Surrogate-model predictions for possibly hypothetical materials (not simulated directly):

When a N atom occupying a S lattice site in tetragonal AgGaSiS4 (space group I-4) (growth conditions giving the lowest defect formation energy) is calculated with ML-r2SCAN with HSE06 band edges (remark: further charges may be stable), the E_f(q = -1, E_F = E_VBM) is 3.86 eV. We ran ML-r2SCAN+rVV10 with HSE06 band edges on interstitial H in Cd3BeTe4 (space group I-42m) (in the growth that favours it most) (remark: further charges may be stable) and found that its E_f(q = -1, E_F = E_VBM) is 2.93 eV. When a Tm atom occupying a Ba lattice site in tetragonal BaSm2PtO5 (space group P4/mbm) (growth conditions giving the lowest defect formation energy) is calculated with ML-r2SCAN with HSE06 band edges (remark: further charges may be stable), the E_f(q = -1, E_F = E_VBM) is 7.05 eV. When a La atom occupying a Ba lattice site in orthorhombic BaSO4 (space group Pnma) (growth conditions giving the lowest defect formation energy) is calculated with ML-r2SCAN with HSE06 band edges (remark: further charges may be stable), the E_f(q = -1, E_F = E_VBM) is 7.07 eV.